Estimates, from a fitted model

ML-estimated heat conductivity [W/m·K]
As7 Ce2 Ni12 = 2.9
Ca1.004Cu0.982Zn0.011Mn0.003Ge1.5C0.5O6 = 2.6
F6 Se1 = 1.5
Lu1 Sb1 Se4 = 1.3
As3 Fe1 Tb1 = 2.0
YbZn1.2Mg0.8Sb2 = 1.6
ordered RbI0.6Br0.4 = 1.6
As2 Ce1 O1 Re1 = 2.3
O1 Pd1 S1 = 13
As2 Co21 Ga6 = 11
As16 In6 Sr9 Te6 = 0.9
Cl7 La1 Rb4 = 0.74
Hf1 Mg1 N2 = 11
As1 Cd2 K3 Sb2 Sr1 = 0.78
Cl1 F5 = 1.1
Ge1 O4 Sc2 = 3.8
Dy1 Na1 Se2 = 2.6
Bi1 Co1 O1 (Pbca, no. 61) = 5.4
Fe3ClO4 = 9
Sc0.2In0.8N = 18
Ba4 O10 Sn3 = 3.6
Nb4 P2 Pd2 Se17 = 3.0
SiNiSeO = 4.8
Hg0.79Cd0.21Te = 1.0